Surrogate-model predictions for possibly hypothetical materials (not simulated directly).

With ML-r2SCAN, we obtain for CaHfSi3O9 (space group Pc) a total (electronic + ionic) dielectric constant of 8.1. Calculations on ZnCoFe4O8 (space group F-43m) with ML-r2SCAN+U and HSE06 yield a total (electronic + ionic) dielectric constant of 15.0. With ML-r2SCAN+rVV10, we obtain for Ba2ScInSe5 (space group Cmc21) a total (electronic + ionic) dielectric constant of 14.7. With ML-r2SCAN and r2SCAN+rVV10, we obtain for TlTmZnTe3 (space group Cmcm) a total (electronic + ionic) dielectric constant of 21.6. Calculations on Sr3MgO4 (space group P1) with ML-PBE0 yield a total (electronic + ionic) dielectric constant of 15.6. Calculations on CaYO(BO3) (space group Pnma) with ML-r2SCAN yield a total (electronic + ionic) dielectric constant of 9.8. With ML-r2SCAN, we obtain for LiBeLaO3 (space group P-1) a total (electronic + ionic) dielectric constant of 18.8. Calculations on SrIn2O4 (space group Cmcm) with ML-r2SCAN yield a total (electronic + ionic) dielectric constant of 15.8. Calculations on Cr(BF4)2 (space group C2/c) with ML-r2SCAN+U and HSE06 yield a total (electronic + ionic) dielectric constant of 3.86. With ML-r2SCAN and r2SCAN+rVV10, we obtain for C9H12N2O3S (space group P-1) a total (electronic + ionic) dielectric constant of 3.97. Calculations on B4SbP3 (space group P21) with ML-r2SCAN and r2SCAN+rVV10 yield a total (electronic + ionic) dielectric constant of 10.5. With ML-r2SCAN and r2SCAN+rVV10, we obtain for Al3Cd3InGa2Te9Se3 (space group P42nm) a total (electronic + ionic) dielectric constant of 9.9. Calculations on PuO2 (space group I41md) with ML-HSE06 yield a total (electronic + ionic) dielectric constant of 20.0. Calculations on Ti4MnCr4Ni3O24 (space group Pmm2) with ML-r2SCANh yield a total (electronic + ionic) dielectric constant of 24.4. With ML-r2SCAN, we obtain for Zr2Pt2InSb (space group I-42d) a total (electronic + ionic) dielectric constant of 20.7. Calculations on MgCoMn3O8 (space group Cm) with ML-r2SCAN+U and HSE06 yield a total (electronic + ionic) dielectric constant of 11.3. Calculations on RaErInO4 (space group Pca21) with ML-HSE06 yield a total (electronic + ionic) dielectric constant of 17.3. Calculations on BaMgS2 (space group Pmc21) with ML-r2SCANh yield a total (electronic + ionic) dielectric constant of 10.8. Calculations on Ho2MnPbS5 (space group R3m) with ML-r2SCAN yield a total (electronic + ionic) dielectric constant of 24.3. With ML-r2SCAN+U and HSE06, we obtain for MnCr2O4 (space group Pnma) a total (electronic + ionic) dielectric constant of 12.6. Calculations on AgRb2PdF5 (space group P4/mbm) with ML-r2SCAN yield a total (electronic + ionic) dielectric constant of 8.0. Calculations on Lu6ZnSi2S14 (space group P3) with ML-r2SCAN yield a total (electronic + ionic) dielectric constant of 16.7. With ML-r2SCAN, we obtain for MnGa7Rh8F48 (space group P-1) a total (electronic + ionic) dielectric constant of 6.33. With ML-r2SCAN+rVV10, we obtain for ordered PbSe0.25S0.75 (space group Pm-3m) a total (electronic + ionic) dielectric constant of 193.